Surrogate-model predictions

the GaAs (110) (F-43m)/GaGeTe (0001) (R-3m) interface was studied in ML-predicted r2SCAN+rVV10, where its ideal work of separation (W_sep) equals 0.22 J/m2.

the CaMg2Sb2 (0001) (P-3m1)/BaWO4 (001) (I4_1/a) interface was studied in ML-predicted r2SCAN+rVV10, where its ideal work of separation (W_sep) equals 0.69 J/m2.